ML estimates for materials that may not exist (not simulated directly)

ML-r2SCAN gives the (1 0 -1) surface plane of triclinic PbMg8Si7F48 (P1, no. 1) a surface formation energy of 0.59 J m⁻².
ML-r²SCAN+U predicts that rhombohedral Co3B7O13I (R3c, no. 161) (at 300 K) has an isotopically pure lattice thermal conductivity of 7.4 W/(m K).
ML-r²SCAN+rVV10 predicts that rhombohedral Ba4ZnHg3Te2S6 (R3, no. 146) has a compression modulus of 37.9 GPa.
ML-r²SCAN with HSE06 band edges predicts that Pt2Si deposited on 4H-SiC (000-1) (remark: this method failed a lab check) has an electron barrier height of 1.18 eV.